Estimates, from a fitted model

# ML-estimated conduction-band effective mass [m0]; ML-estimated bulk modulus [GPa]
Co₂O₃ 3.13, 236
Ag1.94Cs0.06CuN4O12 20.4, 18.0
CuIn₅O₈ 0.251, 165
GeI₃ 1.00, 9.2
Rb₂CdP₄PbO₁₃ 1.07, 43.9
InP₀.₈₉Sb₀.₁₁ 0.061, 66
InGaCu₂O₅ (space group P6₃/mmc) 0.52, 160
Cd₁.₁₅Ho₁.₇Ti₀.₀₃₇₅Mn₀.₁₁₂₅O₄ 1.17, 143
Ca₀.₉₂Sr₀.₀₈Br₂ 0.76, 20.7
K₃ErBr₆ (space group Fm-3m) 1.58, 14.1
Sr₁₃LaInI₁₈O₇ 1.16, 23.9
CdSnSb₂ 0.0188, 47.9
K₁.₉₄Rb₀.₀₆Sb₄S₇ 0.65, 20.4
Cd₁.₃₇₇₅Mg₀.₀₇₂₅In₁.₁Sn₀.₄₅O₄ 0.201, 158
Bi₂Cl₂Cs₂MoO₆ 3.29, 24.0
Ba2CoO3 1.82, 77
Rb₈Ce₂SeCl₁₈ 31.1, 15.5
AlGaSb2 0.102, 57
GeC 0.376, 198
KHgP 0.079, 33.1
HgSc₂Te₄ 0.240, 40.7
RbBeSb 0.384, 29.7
Hg0.88Cd0.12Se 0.0436, 54
Cs₂W₂SbBr₁₆ 2.14, 11.4
Tl₂Se₃ (space group R-3m) 0.255, 23.4
Rb₀.₉₈Na₀.₀₂Ag₃Se₂ 0.176, 34.8
GeSb₂Te₁.₈S₂.₂ 0.179, 35.5
SbTe₀.₉₇Se₀.₀₃Cl 0.291, 25.9
ordered Cs₀.₅Li₀.₅AsO₃ 0.54, 32.9
BaTl2O4 0.302, 111
AgAl₅S₈ 0.54, 52
ZnTeS3 (space group Pnma) 0.66, 31.4